Surrogate-model predictions (not first-principles results)

LaGaO3 (space group I4/mcm, #140), neutral missing La atom, La-rich chemical potentials by ML-r²SCAN => E_form 13.60 eV
SrHg2As2 (space group I4/mmm), neutral As vacancy, As-rich by ML-r²SCAN => E_form 0.67 eV
Lu3CdN (space group Imma, #74), neutral missing N atom, N-rich chemical potentials by ML-r²SCAN => E_form 4.89 eV
NiTiO3 (space group R-3, #148), neutral missing O atom, O-rich chemical potentials by ML-r2SCAN+U => E_form 5.67 eV
PbAs2O6 (space group P6_3/mcm, #193), neutral missing Pb atom, Pb-rich chemical potentials by ML-r²SCAN => E_form 6.50 eV
Cr5O8 (space group C2/m, #12), neutral missing Cr atom, Cr-rich chemical potentials by ML-r2SCAN+U => E_form 6.00 eV
MgTiPd2 (space group Fm-3m, #225), neutral missing Mg atom, Mg-rich chemical potentials by ML-r²SCAN => E_form 1.97 eV
Sr3Pd2Ga2 (space group Immm), neutral Pd vacancy, Pd-rich by ML-r²SCAN => E_form 1.87 eV
Ra3Bi4O12 (space group Im-3m, #229), neutral missing O atom, O-rich chemical potentials by ML-r²SCAN => E_form 1.00 eV
NiScIO6 (space group P-31c, #163), neutral missing O atom, O-rich chemical potentials by ML-r²SCAN => E_form 2.21 eV
CoHf(ScO3)2 (space group Pnn2), neutral O vacancy, O-rich by ML-r2SCAN+U => E_form 6.49 eV
NbIrSi (space group F-43m, #216), neutral missing Ir atom, Ir-rich chemical potentials by ML-r²SCAN => E_form 4.88 eV
KAg3S2 (space group P-3m1, #164), neutral missing Ag atom, Ag-rich chemical potentials by ML-r²SCAN => E_form 1.00 eV
Rb2Ca2(SO4)3 langbeinite, neutral missing O atom, O-rich chemical potentials by ML-HSE => E_form 2.86 eV
Ca3RuO5 (space group Cc, #9), neutral missing Ca atom, Ca-rich chemical potentials by ML-r²SCAN => E_form 5.32 eV
Co2FeP (space group Fm-3m, #225), neutral missing Co atom, Co-rich chemical potentials by ML-r²SCAN => E_form 0.32 eV
CuHf(BO3)2 (space group R-3), neutral O vacancy, O-rich by ML-r2SCAN+U => E_form 5.19 eV
K2Cu2ThSe4 (space group C2/m, #12), neutral missing Cu atom, Cu-rich chemical potentials by ML-r²SCAN => E_form 0.33 eV
Li5N (space group R-3m), neutral N vacancy, N-rich by ML-r²SCAN => E_form 2.79 eV
LuTi2O4 (space group Cmcm, #63), neutral missing Ti atom, Ti-rich chemical potentials by ML-r2SCAN+U => E_form 1.43 eV
La3GeSi (space group Pmmn, #59), neutral missing Ge atom, Ge-rich chemical potentials by ML-r²SCAN => E_form 2.81 eV
Sc3Al5O12 (space group Ia-3d, #230), neutral missing Al atom, Al-rich chemical potentials by ML-r2SCAN+U => E_form 11.86 eV
In2Ni3Ga (space group R-3m, #166), neutral missing Ni atom, Ni-rich chemical potentials by ML-r²SCAN => E_form 0.90 eV
Ca3Sc7Co4 (space group C2/m), neutral Sc vacancy, Sc-rich by ML-r²SCAN => E_form 1.50 eV